Within ML-r2SCAN+D3, a-C₂₃Se₃Si₃₀Te₄₄ (remark: a learned potential made the glass) is found to have an energy of formation per atom of -0.21 eV per atom.
a-Y₂O₃-La₂O₃-SiO₂-Al₂O₃ (33.3 mol% SiO₂, 27.5 mol% La₂O₃ and 5.8 mol% Al₂O₃, balance Y₂O₃) was studied in ML-r²SCAN (remark: a learned potential made the glass), where its energy of formation per atom equals -3.47 eV per atom.
amorphous Ge29Ga7S55Te9 was studied in ML-r2SCAN+D3 (remark: a learned potential made the glass), where its energy of formation per atom equals -0.29 eV per atom.
a-Si₀.₈₄La₀.₁Ta₀.₀₆O₁.₉₈ was studied in ML-r²SCAN (remark: a learned potential made the glass), where its energy of formation per atom equals -3.00 eV per atom.
Within ML-r2SCAN+D3, a-Ge₁₄Te₈₆ (remark: a learned potential made the glass) is found to have an energy of formation per atom of 0.09 eV per atom.
Within ML-r2SCAN+D3, amorphous Ge38Ga4Se44Te14 (remark: a learned potential made the glass) is found to have an energy of formation per atom of -0.14 eV per atom.
a-Al₂O₃-TeO₂-TiO₂ (42 mol% TeO₂ and 13 mol% TiO₂, balance Al₂O₃) was studied in ML-r²SCAN (remark: a learned potential made the glass), where its energy of formation per atom equals -2.60 eV per atom.
amorphous Ta₂O₅/Y₂O₃-doped TiO₂ (11 mol% Ta₂O₅ and 11 mol% Y₂O₃) was studied in ML-r²SCAN (remark: a learned potential made the glass), where its energy of formation per atom equals -2.90 eV per atom.
Within ML-r2SCAN+D3, a-Sb₆Se₅₉Si₁₁Te₂₄ (remark: a learned potential made the glass) is found to have an energy of formation per atom of -0.10 eV per atom.
amorphous Si54Y35Al11 oxynitride with 37% N was studied in ML-r²SCAN (remark: a learned potential made the glass), where its energy of formation per atom equals -2.52 eV per atom.
Within ML-r²SCAN, a-Si₀.₈₄Y₀.₁₄Al₀.₀₂OxNy (N/(N+O) = 0.26) (remark: a learned potential made the glass) is found to have an energy of formation per atom of -2.46 eV per atom.
a-Ge₁₇S₄₁Se₃₁Si₁₁ was studied in ML-r2SCAN+D3 (remark: a learned potential made the glass), where its energy of formation per atom equals -0.30 eV per atom.
Within ML-r²SCAN, a-Ta₂O₅-Sc₂O₃-SiO₂ (29.7 mol% Sc₂O₃ and 19.8 mol% SiO₂, balance Ta₂O₅) (remark: a learned potential made the glass) is found to have an energy of formation per atom of -3.12 eV per atom.
amorphous La₂O₃/TiO₂-doped SiO₂ (18.3 mol% La₂O₃ and 5.9 mol% TiO₂) was studied in ML-r²SCAN (remark: a learned potential made the glass), where its energy of formation per atom equals -3.19 eV per atom.
amorphous Si88La9Sc3 oxynitride with 37% N was studied in ML-r²SCAN (remark: a learned potential made the glass), where its energy of formation per atom equals -2.23 eV per atom.
a-SrO-SiO₂ (41 mol% SiO₂, balance SrO) was studied in ML-r²SCAN (remark: a learned potential made the glass), where its energy of formation per atom equals -3.18 eV per atom.
a-La₂O₃-Al₂O₃-SiO₂ (33.6 mol% La₂O₃ and 22.7 mol% Al₂O₃, balance SiO₂) was studied in ML-r²SCAN (remark: a learned potential made the glass), where its energy of formation per atom equals -3.37 eV per atom.
amorphous Al₂O₃-doped MgO (19.8 mol% Al₂O₃) was studied in ML-r²SCAN (remark: a learned potential made the glass), where its energy of formation per atom equals -2.89 eV per atom.
Within ML-r2SCAN+D3, a-Ga₄S₆₆Sb₃₀ (remark: a learned potential made the glass) is found to have an energy of formation per atom of -0.20 eV per atom.
amorphous Si67Mg25Ti8 oxynitride with 17% N was studied in ML-r²SCAN (remark: a learned potential made the glass), where its energy of formation per atom equals -2.58 eV per atom.
a-As₈₉Te₁₁ was studied in ML-r2SCAN+D3 (remark: a learned potential made the glass), where its energy of formation per atom equals 0.09 eV per atom.
amorphous Ge37As18Te45 was studied in ML-r2SCAN+D3 (remark: a learned potential made the glass), where its energy of formation per atom equals 0.08 eV per atom.
Within ML-r²SCAN, a-Si₀.₈₃Sc₀.₁₄Ti₀.₀₃OxNy (N/(N+O) = 0.06) (remark: a learned potential made the glass) is found to have an energy of formation per atom of -2.88 eV per atom.
a-SiO₂-MgO-TiO₂-Al₂O₃ (22.1 mol% MgO, 12.6 mol% TiO₂ and 5.3 mol% Al₂O₃, balance SiO₂) was studied in ML-r²SCAN (remark: a learned potential made the glass), where its energy of formation per atom equals -2.97 eV per atom.